Estimated by a model fitted to DFT

ferroelectric orthorhombic HfO2, nearest-neighbor pair of substitutional Se on the O sublattice and Cd at a Hf site by estimated HSE06 (remark: shallow levels aren't counted) → ε(0/-2) above the valence band maximum 2.33 eV
θ-Al2O3, Ge at an Al site beside Ge substituting for Al by ML-HSE06 (remark: shallow levels aren't counted) → transition level above valence band (0/-2) 5.65 eV
zinc-blende GaAs, one C atom in an interstitial position adjacent to the Fe-on-Ga substitution by ML-HSE06 (remark: shallow levels aren't counted) → transition level above valence band (+1/0) 0.37 eV